Surrogate-model predictions:

Compound & Symmetry & System & Functional & Result \\
\hline
SnPtCuIr2 & P4/nmm & (100) surface & ML-r2SCAN & isotropic surface stress f (tensile positive) 1.94 N/m \\
SrSnTe$_{2}$ & P3m1 & - & ML-r2SCAN+rVV10 & predicted slope of the minimum direct gap vs. ln(V/V$_{0}$) 1.05 eV \\
Ba$_{4}$Mg$_{3}$Ni & P4/mmm & - & ML-r2SCAN & elastic anisotropy (universal index) 0.89 \\
Cr$_{4}$PbS$_{8}$ & C2 & T = 300 K & ML-r2SCAN & lattice component of thermal conductivity (κ$_{l}$) 2.99 W/m-K \\